amorphous Hf0.44B0.56 (density 2.219 g/cm³) was studied in ML-r²SCAN+rVV10 (remark: a learned potential made the glass), where its modulus of elasticity in tension equals 223 GPa.

Si0.53125Ge0.46875/Si0.125Ge0.875 on Si0.78125Ge0.21875(001) was studied in ML-HSE06+SOC (remark: this method failed a lab check), where its conduction band offset (Si0.125Ge0.875 relative to Si0.53125Ge0.46875) equals 0.2 eV.

Cl2FRa2SSb [#2] was studied in ML-r²SCAN+rVV10, where its κ_L (avg., isotopically pure, 300 K, r2SCAN-BTE) equals 1.1 W/m-K.

Within ML-r2SCAN meta-GGA, the BaN/HfSiO4 interface (remark: a learned potential made the glass) is found to have a W_sep (unrelaxed) of 2.0 J/m².

amorphous SiLaBOxNy (Si:La:B = 59:36:5, O:N = 39:61) was studied in ML-r²SCAN+rVV10 (remark: a learned potential made the glass), where its modulus of elasticity in tension equals 111 GPa.

Within ML-HSE06 hybrid DFT, Ca2CoO6Sb [#11] is found to have a high-frequency dielectric constant of 4.6.

CoNiZr [#189] was studied in ML-r2SCAN meta-GGA, where its predicted electronic band gap equals 0.0 eV.

Within ML-HSE06 hybrid DFT, IPZn2 [#122] is found to have a predicted electronic band gap of 2.8 eV.

Within ML-r2SCAN meta-GGA, Mo4SbTa3(2-1-16) [#146] is found to have a surface energy γ of 2.6 J/m².

Within ML-r2SCAN meta-GGA, Th2SnO2 [I4/mmm] is found to have a predicted electronic band gap of 0.0 eV.

O3PtRa [#186] was studied in ML-r2SCAN meta-GGA, where its total (electronic + ionic) dielectric constant equals 12.

Na5NpO6(310) [#12] (from the bulk band edges) was studied in ML-r2SCAN meta-GGA, where its VBM depth below vacuum equals 4.9 eV.